Estimates, from a fitted model

For each compound: ML-estimated band gap [electron-volts]; ML-estimated highest optical phonon frequency [meV]; ML-estimated elastic modulus [GPa]; ML-estimated bulk modulus B [GPa]; ML-estimated rigidity [gigapascals]
Cd₀.₅P₀.₅: 1.0 41.7 79 66 30.4
GaCuAs₂Se₆: 1.3 35.5 38.4 29.7 15.1
Rb₃AgGe₃Se₈: 2.0 39.1 25.0 17.7 9.7
TiCo₀.₉₆Ni₀.₀₄O₃: 2.3 86.9 203 181 75
Li₂.₉Na₀.₁AsO₄: 5.9 113 87 59 35.6
Rb₂Sn₀.₀₉Ge₀.₉₁S₃: 2.9 56.3 20.8 18.4 8.1
Zn0.87Be0.13Se: 2.9 55.9 80 69 31.0
PrZnAs₀.₂₅P₀.₇₅O: 1.9 57.6 126 92 51
SiRh₄S₈: 1.3 65.5 146 132 58
InO₆PCa₂: 4.8 121 168 137 68
TiSi₃MgO₉: 4.7 138 191 141 68
MgSiO₂.₈₅S₀.₁₅: 7.2 131 183 131 74
BaCaZnAs₂: 1.1 28.9 74 47.2 30.5
BaPr2Sc2O7: 4.9 84.3 192 140 77
CsPb₂Cl₂.₅₆Br₂.₄₄: 4.0 25.0 20.7 15.5 8.2
Hg₂AgSe₄Ga: 0.61 29.6 44.9 49.7 16.7